# Surrogate-model predictions (not calculations)

Calculations on Li3Ni4Sn2 (I4mm, tetragonal) with ML-DFT (r2SCAN) yield an interband ε2 (1 eV) of 26.4. Calculations on Y3Mg2C (Cmmm, orthorhombic) with ML-DFT (r2SCAN) yield an interband ε2 (1 eV) of 25.6.